Estimates, from a fitted model

Using NiZrS$_{0.31}$Se$_{2.69}$ (Pnma)? Its ML-estimated lattice thermal conductivity is 3.13 W/m·K.